ML-r2SCAN+rVV10 predicts that the Sb3Se4 homobilayer (remark: this method failed a lab check) has a separation work of 0.33 J m-2.
ML-r2SCAN+rVV10 predicts that bilayer ZrTe3 (remark: this method failed a lab check) has a separation work of 0.38 J m-2.
ML-r2SCAN+rVV10 predicts that bilayer TiI4O12 (remark: this method failed a lab check) has a separation work of 0.67 J m-2.
ML-r2SCAN+rVV10 predicts that the Ag2Cl(OLi)3 homobilayer (remark: this method failed a lab check) has a separation work of 0.37 J m-2.
ML-r2SCAN+rVV10 predicts that the TaNi2TeS homobilayer (remark: this method failed a lab check) has a separation work of 0.37 J m-2.
ML-r2SCAN+rVV10 gives the RhOBr homobilayer (remark: this method failed a lab check) a separation work of 0.27 J m-2.
ML-r2SCAN+rVV10 predicts that the CrSe3 homobilayer (remark: this method failed a lab check) has a separation work of 0.37 J m-2.
ML-r2SCAN+rVV10 predicts that the VTaSe3 homobilayer (remark: this method failed a lab check) has a separation work of 0.34 J m-2.